Within ML-r²SCAN+rVV10 with HSE06 band edges, a MgF₂(110)/SiO₂(101) (P4₁2₁2) stack is found to have a VBO (MgF₂ − SiO₂) of -1.7 eV.